Estimates for ideal, clean interfaces

formula  theory  remark  ideal work of separation [J m⁻²]
TmAu(100)/BP(110) interface  ML-r2SCAN+rVV10  this method failed a lab check: work of separation  2.85
Nb2Se(100)/LuPd(110) interface  ML-r2SCAN+rVV10  -  2.15
NbSe3(001)/ZrTe3(001) interface  ML-r2SCAN+rVV10  -  0.32
Nb4O5(100)/SrTe(100) interface  ML-r2SCAN+rVV10  this method failed a lab check: work of separation  1.14